Estimates, from a fitted model

Table. ML-estimated forbidden gap [eV].
SrZnSnSe4: 2.13
KV2F7: 3.85
RbHfTe3Au: 0.56
Cr0.98Mo0.02AsO4: 2.99
Dy0.7Gd0.3CuS2: 2.15
Rh0.0995In0.8955Se0.995B0.01: 1.03
GdAs5: 0.50
Ag2In2SiTe6 (Cc): 1.10
ZnAgAsO4: 3.03
Fe2BiAs3O12: 2.21
Cd2HgS5: 1.99
Cd2Sc0.8Nb1.2O6: 3.61
NaP2O5: 7.03
Rb2Cd2Se3O12: 4.14
In0.74Ga0.26As: 0.56
Y2MnRuO6: 0.89
SnSe1.6S0.4: 1.36
RbBaFe5O9: 2.03
Na2Cu0.85Ni0.15O2: 1.64
Cd0.6Ca0.4NbO2N: 2.30
SrScSeF: 1.01
Bi0.9Lu0.1BrO: 2.71
Rb3In2Br9: 3.43
VBi(SiO4)2: 2.69
K4As3Se14: 1.87
Hg0.92Sr0.08O: 2.20
Mg3Sb1.24Bi0.76: 0.28
Ba10Nb2B6Br2O23: 3.90
AlBaO2: 4.05
Na0.4K1.6MoO4: 4.71
Ge2Bi2Te2S3: 0.59
SbAs4AuO2F18: 3.02